# Surrogate-model predictions for possibly hypothetical materials

| Compound | Symmetry | Method | Result |
|---|---|---|---|
| LiTaSbH₃O₇ | P1̄, #2 | ML-HSE06 | normal-incidence reflectivity from ε∞ 0.08 |
| PdRuO4 | Cmmm | ML-r2SCAN | maximum magnetic moment on an individual atom 1.0 μB |
| Yb2MgZrO6 | R3 | ML-r2SCAN | vibrational free energy at 50 K 61 meV per atom |
| Pd(TaO₃)₂ | P2₁/c, #14 | ML-r2SCAN+rVV10 and r2SCAN | total intensity of the IR-active modes 14483 km/mol |